Neural-network predictions (not first-principles results).

Calculations on Ta2Co on H-terminated diamond(001) with ML-r2SCAN with HSE06 band edges (remark: this method failed a lab check) yield an electron barrier of 4.44 eV.

Calculations on amorphous SiO2/HfO2 with an oxide layer of 75% Ga and 25% Gd with ML-r2SCAN meta-GGA (remark: a learned potential made the glass; this method failed a lab check; the HfO2 is largely crystalline) yield a threshold shift of -0.056 V.